Surrogate-model predictions for known or invented materials (not simulated directly):

Q: What does ML-r2SCAN give for Mg3Cu4Al2 (space group C2/m)?
A: The ρ_0λ product is 13.3 ×10⁻¹⁶ Ω m².

Task: estimate the ML-r2SCAN result for V5MoRu4 (space group P4/mmm, no. 123).
Answer: ρ_0λ product 9.2 ×10⁻¹⁶ Ω m²

Q: What does ML-r2SCAN give for CaRh4B4 (space group P4_2/nmc, no. 137)?
A: The ρ_0λ product is 14.0 ×10⁻¹⁶ Ω m².

Task: estimate the ML-r2SCAN result for Sr3ZnGaPt4 (space group C2/m, no. 12).
Answer: ρ_0λ product 26.2 ×10⁻¹⁶ Ω m²

Task: estimate the ML-r2SCAN result for ScTiOsAl (space group P4mm, no. 99).
Answer: ρ_0λ product 45.8 ×10⁻¹⁶ Ω m²

Task: estimate the ML-r2SCAN result for Nb5Al2Sb (space group I4/mcm, no. 140).
Answer: ρ_0λ product 34.0 ×10⁻¹⁶ Ω m²

Q: What does ML-r2SCAN give for Sr2Al2W (space group Immm, no. 71)?
A: The ρ_0λ product is 22.5 ×10⁻¹⁶ Ω m².

Task: estimate the ML-r2SCAN result for CuSiO (space group C222, no. 21).
Answer: ρ_0λ product 41.0 ×10⁻¹⁶ Ω m²